Within ML-DFT-r2SCAN, the strontium aluminum oxide Sr3Al4O9 (P-1, No. 2) is found to have an electronic part of the relative permittivity (ε_el) of 2.78.